Estimated by a model fitted to DFT

α-Al2O3 (R-3c), Mg on Al's site next to interstitial F; ML-estimated HSE06; association energy (isolated defects minus complex) for Mg_Al⁻¹ + F_i⁰ → (Mg_Al-F_i)⁻¹ 0.5 eV
α-beryllium monoxide, Na_i–Na_Be center; estimated HSE06; association energy (isolated defects minus complex) for EF at midgap 1.04 eV